HfMo2O8 (space group P-31c), interstitial H by ML-r2SCAN+rVV10 with HSE06 band edges (remark: further charges may be stable) -> E(+1/0) - E_VBM 3.76 eV
GaAsSb (Sb fraction 0.875)/Al0.4375Ga0.5625As0.25Sb0.75 interface (substrate: GaAs(001)) by ML-HSE06 with spin–orbit coupling (remark: this method failed a lab check) -> VBO (first layer − the second layer) 0.31 eV
HgZn2O2F2 (space group C2/m, monoclinic) by ML-r2SCAN meta-GGA -> hole eff. mass 2.00 m0
AsPtBi6 (space group C2/m, monoclinic) by ML-r2SCAN+rVV10 -> Drude plasma frequency 3.52 eV
single-layer MoSi2N4 in contact with Ag(111) by ML-r2SCAN+rVV10 -> unrelaxed work of separation W_sep 0.45 J/m^2
Mg7VO8 (space group R-3m, rhombohedral), (0001) slab by ML-r2SCAN+rVV10 -> ionization energy 3.43 eV
CsLaMgTe3 (space group Cmcm, orthorhombic), (130) slab by ML-r2SCAN+rVV10 -> γ_surf 0.35 J/m^2
InGaP (In fraction 0.125)/GaAsP (P fraction 0.125) interface (substrate: GaAs(001)) by ML-HSE06 with spin–orbit coupling (remark: this method failed a lab check) -> VBO (first layer − the second layer) -0.28 eV
ordered Cd0.8Zn0.2Te (space group R3m, rhombohedral), Mn on the Zn site, at the defect's most favorable μ limit by ML-r2SCAN+rVV10 with HSE06 band edges (remark: further charges may be stable) -> defect formation energy E^f for a mid-gap Fermi level -0.14 eV
InGaAs (In fraction 0.9375)/In0.6875Al0.3125As0.8125Sb0.1875 interface (substrate: InAs(110)) by ML-HSE06 with spin–orbit coupling (remark: this method failed a lab check) -> CBO (second layer − the first layer) 0.41 eV
BaSn6In4 (space group P-6m2, hexagonal), (10-12) slab by ML-r2SCAN meta-GGA -> γ_surf 0.39 J/m^2
tetragonal Nd2O2Te(103)/hexagonal InGaO3(11-20) stack by ML-r2SCAN+rVV10 (remark: this method failed a lab check) -> W_sep 1.58 J/m^2
ZnBeSiO4 (space group R-3, rhombohedral), (0001) slab by ML-r2SCAN meta-GGA -> γ_surf 1.11 J/m^2
ScPd2Ga/O-terminated diamond(100) stack by ML-r2SCAN with HSE06 band edges (remark: this method failed a lab check) -> electron injection barrier 3.48 eV
SiN2 (space group Pa-3, cubic) by ML-r2SCAN, quasi-harmonic to first order -> direction-averaged linear expansion coefficient αL(300 K) computed with the r2SCAN functional 3.0 ppm/°C
tetragonal BiOF(001)/t-HfO2(100) stack by ML-r2SCAN+rVV10 (remark: this method failed a lab check) -> W_sep 1.04 J/m^2
amorphous (Nb2O5)0.702(Al2O3)0.173(La2O3)0.048(SiO2)0.077 by ML-r2SCAN with HSE06's shift (remark: a learned potential made the glass; this method failed a lab check) -> estimated Tauc gap 4.28 eV
rhombohedral NaErS2(10-14)/cubic SnTe(100) stack by ML-r2SCAN+rVV10 (remark: this method failed a lab check) -> W_sep 0.52 J/m^2
zirconium (Zr) (space group P6/mmm, hexagonal), dilute-limit Ga incorporation by ML-r2SCAN meta-GGA -> enthalpy of solution from the pure element -0.85 eV
SrMg2O3 (space group Immm, orthorhombic), (001) slab by ML-r2SCAN meta-GGA -> γ_surf 1.11 J/m^2
amorphous Si0.67Ta0.33O0.481N1.123 by ML-r2SCAN+rVV10 (remark: a learned potential made the glass) -> E-modulus 166 GPa
single-layer ZrNCl in contact with Sn(100) by ML-r2SCAN+rVV10 -> unrelaxed work of separation W_sep 0.29 J/m^2
Ag8Zn2Sn (space group Cm), (22-1) surface by ML-r2SCAN meta-GGA -> γ_surf 0.84 J/m^2
BiGaTeO6 (space group P312, trigonal) by ML-r2SCAN meta-GGA -> isotope-pure κph at T = 300 K, averaged over directions (BTE, r2SCAN) 5.4 W/m-K